Estimates for ideal, clean interfaces

## Pbcn W2C(101)/P-3m1 Mg3Nb6O11(0001) stack
ML-r2SCAN+rVV10 results
remark: this method failed a lab check: work of separation
work of separation: 2.06 J/m²

## Pm-3n Cr3Si(110)/I-42d AgGaTe2(110) stack
ML-r2SCAN+rVV10 results
remark: this method failed a lab check: work of separation
work of separation: 3.19 J/m²

## Cu(111) on Mg-ended KMgF3(001) (cubic perovskite structure)
ML-r2SCAN+rVV10 results
remark: this method failed a lab check: a work of adhesion's change between two substrates
work of separation: 0.47 J/m²

## I4/mcm Nb5Si3(100) on Pm-3n Mo3Ge(100)
ML-r2SCAN+rVV10 results
work of separation: 4.35 J/m²

## P6/mmm LaGa2(10-12)/Pbcn Rh2S3(100) stack
ML-r2SCAN+rVV10 results
remark: this method failed a lab check: work of separation
work of separation: 2.46 J/m²

## Pm-3m TbZn(110)/I4/mcm Zr2Ni(110) stack
ML-r2SCAN+rVV10 results
work of separation: 2.92 J/m²

## C2/m NbSb2(20-1)/P-1 CaGe2O5(10-1) stack
ML-r2SCAN+rVV10 results
remark: this method failed a lab check: work of separation
work of separation: 0.92 J/m²

## Im-3m Nb(110) on Pnnm Pd2B(101)
ML-r2SCAN+rVV10 results
work of separation: 4.17 J/m²

## Fm-3m TiN(100) on Im-3m Ta(100)
ML-r2SCAN+rVV10 results
work of separation: 2.9 J/m²

## P4/mbm YB4(001) on R-3m BaGeF6(10-10)
ML-r2SCAN+rVV10 results
remark: this method failed a lab check: work of separation
work of separation: 1.86 J/m²

## F-43m HoNiSb(110)/I-42d AgAlTe2(101) stack
ML-r2SCAN+rVV10 results
work of separation: 1.09 J/m²

## Cmcm CrB(010)/Pm-3m SrTl(100) stack
ML-r2SCAN+rVV10 results
work of separation: 2.91 J/m²

## Fd-3m PrMg2(100) on P42/ncm AuI(001)
ML-r2SCAN+rVV10 results
remark: this method failed a lab check: work of separation
work of separation: 1.8 J/m²

## Pm-3m SrTl(111) on Pm-3n V3Si(111)
ML-r2SCAN+rVV10 results
work of separation: 2.15 J/m²

## P63/mmc Tc(0001) on I4/mmm WSi2(110)
ML-r2SCAN+rVV10 results
work of separation: 5.21 J/m²

## Cmcm LaRh(010)/Pnnm Bi2O2S(011) stack
ML-r2SCAN+rVV10 results
remark: this method failed a lab check: work of separation
work of separation: 1.51 J/m²

## I41/amd MoB(001)/P6/mmm NdGa2(0001) stack
ML-r2SCAN+rVV10 results
work of separation: 3.31 J/m²

## film of Nb(110) on TaN-terminated TaN(10−11) (tungsten carbide structure)
ML-r2SCAN+rVV10 results
remark: this method has passed no lab check, and failed one on pairs that react
work of separation: 4.58 J/m²

## P63/mmc Tm(0001) on P4/mmm SrNb4O6(001)
ML-r2SCAN+rVV10 results
work of separation: 2.49 J/m²

## I4/m Ti4O5(101)/Fm-3m Yb(111) stack
ML-r2SCAN+rVV10 results
work of separation: 2.3 J/m²

## P63/mmc NiSb(0001)/P-3m1 ZrTe2(0001) stack
ML-r2SCAN+rVV10 results
work of separation: 1.97 J/m²

## I4/mcm Pt3Ge(101)/I4/mcm Mo5Si3(101) stack
ML-r2SCAN+rVV10 results
work of separation: 3.91 J/m²

## Cmcm ZrSi2(021)/P63/mmc SrCuAs(11-20) stack
ML-r2SCAN+rVV10 results
remark: this method failed a lab check: work of separation
work of separation: 1.42 J/m²

## P6/mmm TiB2(0001)/Pmc21 ScAlN2(010) [wurtzite (10-10)] stack
ML-r2SCAN+rVV10 results
remark: this method failed a lab check: work of separation
work of separation: 2.71 J/m²

## Pm-3m SrHg(111)/I4/mcm W5Si3(110) stack
ML-r2SCAN+rVV10 results
work of separation: 2.04 J/m²

## P63/mcm Ti5Si3(10-10)/Fm-3m Ag(111) stack
ML-r2SCAN+rVV10 results
work of separation: 2.77 J/m²

## P63/mmc Os(0001)/P-4m2 InGaP2(112) [zincblende (110)] stack
ML-r2SCAN+rVV10 results
remark: this method failed a lab check: work of separation
work of separation: 3.18 J/m²

## Pnma GeS(100)/P63mc CdS(10-10) stack
ML-r2SCAN+rVV10 results
work of separation: 0.4 J/m²

## P-3m1 HfTe2(0001)/I4/mcm Ta5Si3(110) stack
ML-r2SCAN+rVV10 results
work of separation: 1.56 J/m²

## CuAu(101) on TaN(10−11) (ε-TaN structure)
ML-r2SCAN+rVV10 results
remark: this method has passed no lab check, and failed one on pairs that react
work of separation: 2.66 J/m²

## film of W(110) on VB(111) (CrB type)
ML-r2SCAN+rVV10 results
remark: this method has passed no lab check, and failed one on pairs that react
work of separation: 5.46 J/m²

## P21/c La2SiO5(100)/P21/c TaON(100) stack
ML-r2SCAN+rVV10 results
work of separation: 1.28 J/m²